Compound	Functional	Density [g/cm³]
a-Ge$_{0.06}$As$_{0.62}$Te$_{0.12}$Se$_{0.2}$	an ML model of a learned potential	4.64
a-Ge$_{0.3}$Te$_{0.12}$S$_{0.58}$	an ML model of a learned potential	2.96